Estimates, from a fitted model

Columns: ML-estimated band-gap energy [eV]; ML-estimated compression modulus [gigapascals]; ML-estimated formation enthalpy [eV/atom]
Tl0.89In0.8Sn0.11Se2: 1.73, 24, -0.54
K3CoN5O10: 2.46, 27, -0.82
Cu0.55Ge0.7S2Ga0.3: 2.20, 50, -0.56
Ag3NaBa2S5: 1.31, 44, -1.15
ClPSe: 2.59, 14, -0.42
Cd0.6Zn0.15Yb2.1Ag0.2Te4: 0.88, 44, -1.19
Al2BeH8: 6.19, 14, -0.03
Ag6AsS5Br: 1.39, 44, -0.19